Surrogate-model predictions

{"compound": "silicon (Si)", "system": "zinc-chlorine pair (Zn(Si)–Cl(i))", "method": "surrogate HSE06", "remark": "shallow levels aren't counted", "(+/0) donor level above the valence band [eV]": 0.2}
{"compound": "gallium arsenide (GaAs)", "system": "copper-potassium pair (Cu(Ga)–K(i))", "method": "estimated HSE06", "remark": "shallow levels aren't counted", "(0/−) acceptor level above the valence band [eV]": 0.18}